Estimated by a model fitted to DFT

Q: What does ML-estimated r²SCAN+rVV10 give for CuZn(110) on Al2SiO5(001) (andalusite structure) (remark: this method failed a lab check: a work of adhesion's change between two substrates)?
A: The work of separation W$_{sep}$ is 0.76 J m-2.

Q: What does ML-estimated r²SCAN+rVV10 give for Sn(100)/Hf(10$\bar{1}$0)?
A: The work of separation W$_{sep}$ is 2.82 J m-2.